According to ML-r2SCAN+U, barium hafnium molybdenum oxide (Ba₃Hf₂MoO₉) (space group P3̄m1) has a hole mass of 3 m_e.
According to ML-r2SCAN, a (130)-oriented surface of intermetallic Mg₃Rh₃Zn (space group Cmmm) has a work function of 4.0 eV.